compound & space group & method & remark & highest Γ-point phonon frequency [cm⁻¹] \\
\hline
SnCa2Li6S6 & No. 148 & ML-DFT-r2SCAN & without LO-TO splitting & 393 \\